Mg6MoWN8 (space group R3m), (11-20) surface by ML-DFT (r2SCAN) => E_vac − E_VBM 4.4 eV
Mg2Ca2P3 (space group C2/m), (100) slab by ML-r2SCAN+rVV10 => E_vac − E_VBM 2.4 eV
Sc3CrS6 (space group R-3), (11-20) surface by ML-DFT (r2SCAN) => E_vac − E_VBM 5.9 eV
Sr4Rb3K3Sb2S12 (space group P-1), (001) slab by ML-DFT (r2SCAN) => E_vac − E_VBM 4.2 eV
AgDyO2 (space group R-3m), (01-12) slab by ML-DFT (r2SCAN) (remark: 4f levels left out) => E_vac − E_VBM 5.3 eV
Sc8Ge4Se15S5 (space group R-3m), (0001) surface by ML-r2SCAN+rVV10 => E_vac − E_VBM 6.6 eV
WZn3N4 (space group P-3), (20-21) slab by ML-DFT (r2SCAN) => E_vac − E_VBM 5.4 eV
POHPd (space group C2/c), (11-1) slab by ML-r2SCAN+rVV10 => E_vac − E_VBM 5.3 eV
AuTlS (space group Cmce), (201) slab by ML-DFT (r2SCAN) => E_vac − E_VBM 4.8 eV
Sr4Ca11MnO16 (space group I4/mmm), (112) surface by ML-DFT (r2SCAN) => E_vac − E_VBM 2.7 eV
RbCu2VSe4 (space group Ama2), (010) surface by ML-DFT (r2SCAN) => E_vac − E_VBM 4.2 eV
PdSe3 (space group P21/c), (10-2) surface by ML-r2SCAN+rVV10 => E_vac − E_VBM 5.2 eV
Cd3CaO4 (space group Pm), (001) slab by ML-r2SCAN+rVV10 => E_vac − E_VBM 5.4 eV
TaBiO2C (space group Pmc21), (001) slab by ML-DFT (r2SCAN) => E_vac − E_VBM 4.9 eV
Bi2Na2K3Cs (space group P3m1), (11-22) slab by ML-r2SCAN+rVV10 => E_vac − E_VBM 2.3 eV
Cu2BeSnS4 (space group I-42m), (001) surface by ML-r2SCAN+rVV10 => E_vac − E_VBM 4.9 eV
In4Ba5Te4Se7 (space group Imm2), (001) slab by ML-r2SCAN+rVV10 => E_vac − E_VBM 5.6 eV
Ni2GeO4 (space group P42/m), (101) slab by ML-r2SCAN+rVV10 => E_vac − E_VBM 5.3 eV
TlLaCO (space group P63mc), (10-10) slab by ML-r2SCAN+rVV10 => E_vac − E_VBM 3.9 eV
SnZnCaS4 (space group Pnma), (001) slab by ML-r2SCAN+rVV10 => E_vac − E_VBM 6.2 eV
Sr7Er14AgBSe30 (space group Pnma), (001) surface by ML-r2SCAN+rVV10 (remark: 4f levels left out) => E_vac − E_VBM 5.4 eV
FrCs3Na4F8 (space group P4/nmm), (001) surface by ML-DFT (r2SCAN) => E_vac − E_VBM 5.2 eV
NaN3 (space group I4/mcm), (112) slab by ML-DFT (r2SCAN) => E_vac − E_VBM 5.4 eV
AgWO6As (space group Pnma), (001) slab by ML-DFT (r2SCAN) => E_vac − E_VBM 7.2 eV
AlAs (space group F-43m), (110) slab by ML-DFT (r2SCAN) => E_vac − E_VBM 5.6 eV
URb2Te3 (space group C2/m), (001) slab by ML-r2SCAN+rVV10 => E_vac − E_VBM 2.3 eV
CsCN5 (space group R3), (21-31) slab by ML-r2SCAN+rVV10 => E_vac − E_VBM 5.3 eV
PbC20N2F28 (space group P-1), (110) slab by ML-r2SCAN+rVV10 => E_vac − E_VBM 6.9 eV
CdMgCaP2 (space group P21/c), (102) slab by ML-DFT (r2SCAN) => E_vac − E_VBM 4.1 eV
Al6AsP2Br9 (space group R3m), (11-20) slab by ML-r2SCAN+rVV10 => E_vac − E_VBM 6.1 eV
NbPr3O4Cl6 (space group P63/m), (10-10) slab by ML-DFT (r2SCAN) (remark: 4f levels left out) => E_vac − E_VBM 8.3 eV
VNiLiO4 (space group Pnma), (102) slab by ML-r2SCAN+U => E_vac − E_VBM 6.8 eV